Surrogate-model predictions

Crystal; Method; Remark; Interfacial work of separation [J/m2]
Nb3S4(10-10) (P6_3/m)/RuO2(110) (P4_2/mnm); surrogate r2SCAN+rVV10; -; 2.3
Ba3SnO(110) (Pm-3m)/LuRh2(110) (Fd-3m); surrogate r2SCAN+rVV10; -; 1.81
Fm-3m Co2FeAl(110) on I4/mmm In(001); surrogate r2SCAN+rVV10; -; 2.09
YP(100) (Fm-3m)/CrB4(101) (Pnnm); surrogate r2SCAN+rVV10; -; 1.88
FeNi3(111) (Pm-3m)/ZrSi2(010) (Cmcm); surrogate r2SCAN+rVV10; -; 4.73
CoSn2(101) (I4/mcm)/Pd7Se4(010) (P2_12_12); surrogate r2SCAN+rVV10; -; 2.15
TiSi2(010) (Fddd)/Au(110) (Fm-3m); surrogate r2SCAN+rVV10; -; 2.59
Au(100) (Fm-3m)/BaNbO3(110) (Pm-3m); surrogate r2SCAN+rVV10; -; 1.42
La(100) (Fm-3m)/ZrMo2(110) (Fd-3m); surrogate r2SCAN+rVV10; -; 2.92
CuAl(11-2) (C2/m)/V(100) (Im-3m); surrogate r2SCAN+rVV10; -; 3.64
SrSi6N8(110) (Imm2)/NiPS3(001) (C2/m); surrogate r2SCAN+rVV10; -; 0.36
Rh(100) (Fm-3m)/Mg2Si(111) (Fm-3m); surrogate r2SCAN+rVV10; this method failed a lab check: work of separation; 3.49
TiC(100) (Fm-3m)/Li3Sb(100) (Fm-3m); surrogate r2SCAN+rVV10; this method failed a lab check: work of separation; 0.95
Pmmn Cu3Sn(021) on Pnma PtSi(101); surrogate r2SCAN+rVV10; -; 2.46
Mo2N(101) (I4_1/amd)/Ga(001) (Cmce); surrogate r2SCAN+rVV10; -; 3.83
Mo(110) (Im-3m)/NbP(001) (I4_1md); surrogate r2SCAN+rVV10; -; 4.7